Machine-learning estimates, not calculations

At the ML-r2SCAN+rVV10 level, AgScO<sub>2</sub> (0001) covered by Cu<sub>2</sub>CdSiTe<sub>4</sub> (103) shows a work of separation of 1.2 J/m².

At the ML-r2SCAN+rVV10 level, triclinic HfZrO<sub>4</sub> (001) [baddeleyite (001)] covered by HfMo<sub>2</sub> (100) (remark: this method failed a lab check: work of separation) shows a work of separation of 3 J/m².

According to ML-r2SCAN+rVV10, Tm<sub>2</sub>O<sub>2</sub>S (01-11) covered by Er (10-10) (remark: this method failed a lab check: work of separation) has a work of separation of 2.3 J/m².

At the ML-r2SCAN+rVV10 level, hexagonal ZnS (0001)A covered by BaF<sub>2</sub> (111) shows a work of separation of 0.6 J/m².

According to ML-r2SCAN+rVV10, Ga<sub>2</sub>Se<sub>3</sub> (010) covered by LuIr<sub>2</sub> (110) (remark: this method failed a lab check: work of separation) has a work of separation of 2.3 J/m².

At the ML-r2SCAN+rVV10 level, MgB<sub>9</sub>N (0001) covered by Ti<sub>3</sub>AlC<sub>2</sub> (0001) (remark: this method failed a lab check: work of separation) shows a work of separation of 3.5 J/m².

According to ML-r2SCAN+rVV10, KF (100) covered by NaNO<sub>3</sub> (10-14) has a work of separation of 0.2 J/m².

At the ML-r2SCAN+rVV10 level, Nb<sub>2</sub>C (100) covered by NbSb<sub>2</sub> (001) shows a work of separation of 4.2 J/m².

At the ML-r2SCAN+rVV10 level, a film of Y (0001) on LaAlO<sub>3</sub> (11−20) (remark: this method failed a lab check: a work of adhesion's change between two substrates) shows a work of separation of 2.3 J/m².

According to ML-r2SCAN+rVV10, SrCN<sub>2</sub> (11-20) covered by PdGe (111) (remark: this method failed a lab check: work of separation) has a work of separation of 0.9 J/m².

According to ML-r2SCAN+rVV10, Zr (10-11) covered by CuAu (101) has a work of separation of 3.5 J/m².

According to ML-r2SCAN+rVV10, LiF (100) covered by ZrTe<sub>2</sub> (0001) (remark: this method failed a lab check: work of separation) has a work of separation of 0.2 J/m².

At the ML-r2SCAN+rVV10 level, YVO<sub>4</sub> (100) covered by Pb<sub>3</sub>O<sub>4</sub> (110) shows a work of separation of 0.6 J/m².

At the ML-r2SCAN+rVV10 level, I-4 Cu2ZnSnS4(001) on Pna21 CdP2(100) shows a work of separation of 0.8 J/m².

According to ML-r2SCAN+rVV10, P6/mmm HfB2(10-11) on P63/mmc Hf2S(0001) has a work of separation of 4.3 J/m².

At the ML-r2SCAN+rVV10 level, CaPdF<sub>6</sub> (11-20) covered by cubic C (100) shows a work of separation of 2 J/m².

According to ML-r2SCAN+rVV10, a film of Pt (001) on BaO-ended BaTiO<sub>3</sub> (001) (remark: this method failed a lab check: a work of adhesion's change between two substrates) has a work of separation of 0.9 J/m².

According to ML-r2SCAN+rVV10, a film of TiAl (101) on NbSi<sub>2</sub> (0001) (remark: this method has passed no lab check, and failed one on pairs that react) has a work of separation of 4.1 J/m².

At the ML-r2SCAN+rVV10 level, Im-3m W(110) on Pnma ScAlO3(110) (remark: this method failed a lab check: work of separation) shows a work of separation of 1.7 J/m².

According to ML-r2SCAN+rVV10, a film of Ce (001) on MoO<sub>2</sub> (010) (remark: this method has passed no lab check, and failed one on pairs that react) has a work of separation of 3.2 J/m².

According to ML-r2SCAN+rVV10, a film of Pt (111) on ZnTiO<sub>3</sub> (10−14) (remark: this method failed a lab check: a work of adhesion's change between two substrates) has a work of separation of 1.2 J/m².

At the ML-r2SCAN+rVV10 level, C2/m Nb2Se(001) on Fm-3m CaF2(111) (remark: this method failed a lab check: work of separation) shows a work of separation of 0.6 J/m².

At the ML-r2SCAN+rVV10 level, cubic ZrO<sub>2</sub> (111) covered by MgPd (110) (remark: this method failed a lab check: work of separation) shows a work of separation of 1.1 J/m².

At the ML-r2SCAN+rVV10 level, K<sub>2</sub>O (111) covered by KMgH<sub>3</sub> (110) shows a work of separation of 0.3 J/m².